These calculated values have been blurred a little, so none is exact.

Turning to Pna21 ZnGeN2(010) on Pnma GeSe(001), the approximate r2SCAN+rVV10 with HSE06 band edges valence band offset ΔEv (positive if lower in GeSe) amounts to -1.66 eV.
As for BiAlO3(11-20) covered by La2Si2O7(011), the valence band offset ΔEv (positive if lower in BiAlO3) with approximate r2SCAN+rVV10 with HSE06 band edges comes out at about -0.8 eV.
The predicted valence band offset ΔEv (positive if lower in Ba3P14) for Ba3P14(10-1) covered by RbNdS2(10-11) (remark: 4f levels left out), using approximate r2SCAN+rVV10 with HSE06 band edges, is about -1.02 eV.
The valence band offset ΔEv (positive if lower in BaTiO3) for tetragonal BaTiO3(110) covered by Bi2S3(100), according to approximate r2SCAN+rVV10 with HSE06 band edges, is about 0.7 eV.
For P-3m1 MgCl2(0001) on F-43m ZnSe(110), the approximate r2SCAN+rVV10 with HSE06 band edges valence band offset ΔEv (positive if lower in ZnSe) is about -2.9 eV.
The table lists the approximate r2SCAN+rVV10 with HSE06 band edges valence band offset ΔEv (positive if lower in MgSiAs2) for MgSiAs2(100) covered by B6P(01-12) as about -0.9 eV.
For the valence band offset ΔEv (positive if lower in CdZnTe2) of P63/mmc MoTe2(0001) on P-4m2 CdZnTe2(112) [zincblende (110)], approximate r2SCAN+rVV10 with HSE06 band edges yields 0.88 eV.
For reference, the approximate r2SCAN+rVV10 with HSE06 band edges valence band offset ΔEv (positive if lower in C) for Pnma Sr2Ge(001) on Fd-3m C(100) is about 1.11 eV.
